formula & symmetry & system & theory & remark & result \\
\hline
Ce3O2Se3 & I4/mmm & neutral O vacancy defect, oxygen-rich environment & ML-r²SCAN & - & E_f 6.00 eV \\
Ba13Sn8Si6As22 & I-42m & (103) surface & ML-r2SCAN+rVV10 & - & ionization energy 3.58 eV \\
CuAu (101) coating on BaO-terminated BaTiO3 (001) & - & - & ML-r2SCAN+rVV10 with HSE06 band edges & - & n-SBH 2.41 eV \\
As39Ga14Sb6S28Se13 glass & - & - & an ML model of a learned potential & - & volumetric mass density 4.14 g/cm3 \\
Sc2Al5Pb8Au5 & Pm-3n & - & ML-r2SCAN, from the Fermi surface & - & ⟨ħω_p⟩ 3.31 eV \\
Th6Ge3Rh6Au8 & P-1 & - & ML-HSE & - & estimated band gap 0.00 eV \\
As42Al58 glass & - & - & ML-r2SCAN with HSE06's shift & a learned potential made the glass; this method failed a lab check & estimated optical band gap (Tauc) 2.04 eV \\
Cs2MgGe4H4 & P41212 & - & ML-r²SCAN & - & m_h* 1.09 m_e \\